{"formula": "a-CaOxNy (O:N = 0:100)", "xc": "ML-r2SCAN+rVV10", "remark": "a learned potential made the glass", "density [g/cm³]": 2.63}